Calculated results with some random noise added

crystal; symmetry; case; theory; remark; result
HfZrO4; Pc; C on O's site next to Ga on Hf's site, an ordered alloy; approximate HSE06 hybrid DFT; the host may rearrange around C_O(+4); Eb for (C_O-Ga_Hf)^3+ formed from C_O^4+ + Ga_Hf^- (positive if bound) 2.73 eV
2H-aluminum nitride; -; S_N-Be_Al pair; approximate HSE06 hybrid DFT; -; Eb for (Be_Al-S_N)^+ formed from Be_Al^0 + S_N^+ (positive if bound) 0.85 eV
HfO2; Pca21; Sc on Hf's site next to interstitial H; approximate HSE06 hybrid DFT; -; Eb for (Sc_Hf-H_i)^2- formed from Sc_Hf^- + H_i^- (positive if bound) -0.27 eV
diamond cubic silicon; -; H_i-Sb_Si pair; approximate HSE06 hybrid DFT; -; Eb for (Sb_Si-H_i)^0 formed from Sb_Si^+ + H_i^- (positive if bound) 1.12 eV